## ML Bi2Te3 in contact with RhTe2
ML-r²SCAN+rVV10 results
unrelaxed work of separation: 0.32 J/m²

## RhTe/AlGaN2(0001)
ML-r²SCAN with HSE06 band edges results
remark: this method failed a lab check
electron barrier: 1.02 eV

## copper(I) aluminate [P6_3/mmc, No. 194], Zn substituting for Cu (ZnCu)
ML-r²SCAN with HSE06 band edges results
remark: further charges may be stable
transition level above valence band (0/-1): 3.03 eV

## Ni3Si/4H-SiC(000-1)
ML-r²SCAN with HSE06 band edges results
remark: this method failed a lab check
electron barrier: 1.15 eV

## Hf4Co7Si6 [Im-3m, No. 229]
ML-HSE06 results
estimated band gap: 0.00 eV

## Y2Au/Ge(111)
ML-r2SCAN results
interface energy: -0.96 J/m²

## germanium diphosphide [Pnma, No. 62], P vacancy (VP)
ML-HSE06 results
remark: further charges may be stable
transition level above valence band (+1/0): 0.38 eV

## tin(II) selenide [Amm2, No. 38]
ML-HSE06 results
estimated band gap: 0.49 eV

## RbBr2F7 [P-1, No. 2]
ML-r2SCAN results
hole mass: 10.3 m_e

## KAlS2 [I4/mcm]
ML-r²SCAN+rVV10 results
remark: without LO-TO splitting
highest zone-center phonon: 497 cm⁻¹

## LiAgGa2Te4 [I-4, No. 82], (110) surface
ML-RPBE results
adsorption energy of N by RPBE: 1.85 eV

## PbSrO2Cl [Cmcm]
ML-r2SCAN results
electron effective mass: 1.33 electron masses